formula & space group & functional & magnetic polarization J [T] \\
\hline
Pu4Sc4Fe3Ir16Pd16Pt3 & P4/mmm, #123 & ML-DFT (r2SCAN) & 0.013 \\
Co3Zn5 & R-3m & ML-DFT (PBEsol) & 0.274 \\